Estimates, from a fitted model

# ML-estimated band gap [eV]
Ge0.2Si0.8O2: 7.3
MoS0.78Se1.22: 1.7
Ga1.71In0.29HgSe4: 1.9
Mg0.02Sr0.98Al2S4: 4.9
ZnP1.96In0.04: 2.0
LaYSeO6: 4.8
triclinic KSbO(OH)4 [P-1]: 4.5
SiSnO3: 3.4